Machine-learning estimates, not calculations

According to ML-estimated r²SCAN+rVV10, Ce(001) on top of IrO2(101) (remark: this method has passed no lab check, and failed one on pairs that react) has a work of separation of 5.68 J m-2.

According to ML-estimated r²SCAN+rVV10, I-42d ZnSiAs2(101) on P63/mmc MgMoN2(10-12) has a work of separation of 0.87 J m-2.

According to ML-estimated r²SCAN+rVV10, a TiSe(10-10) [P63/mmc]/HfGe2(010) [Cmcm] junction has a work of separation of 1.58 J m-2.

At the ML-estimated r²SCAN+rVV10 level, Pm-3m ZrRh3(111) on P6422 TaSi2(0001) shows a work of separation of 5.14 J m-2.

According to ML-estimated r²SCAN+rVV10, P-6m2 MoC(10-10) on I4/mcm Co2B(110) has a work of separation of 5.44 J m-2.

According to ML-estimated r²SCAN+rVV10, an YGe(001) [Cmcm]/ThIr5(10-10) [P6/mmm] junction has a work of separation of 3.9 J m-2.

At the ML-estimated r²SCAN+rVV10 level, Pmmn CuTe(001) on Pm-3m TbMg(100) shows a work of separation of 2.2 J m-2.

At the ML-estimated r²SCAN+rVV10 level, a CoPt(001) [P4/mmm]/MoN(11-20) [P63mc] junction shows a work of separation of 3.92 J m-2.